ZrCaSrCO6 in C2, no. 5 was studied in ML-r2SCAN shifted to the HSE06 gap, where its refractive index n (λ → ∞) equals 1.82.